ML-r²SCAN+rVV10 shifted to the HSE06 gap predicts that C$_9$H$_{10}$NO$_9$Lu (space group #2) has a photon energy at which the direct absorption coefficient reaches 10 μm⁻¹ of 4.1 eV. ML-r2SCAN predicts that WMn$_2$B$_4$ (space group #71) has a magnetisation μ$_{0M}$ of 0.82 T. ML-HSE06 + spin-orbit coupling predicts that the interface of AlP$_{1-x}$Sb$_x$ (x = 0.3125) with Ge$_{1-x}$Sn$_x$ (x = 0.0625) grown on Si(001) has an estimated band gap E$_g$ of the second layer of 0.35 eV. ML-r2SCAN predicts that Cu$_2$C$_3$Se$_3$ (space group #2) has an upper limit of the phonon spectrum of 1474 cm⁻¹.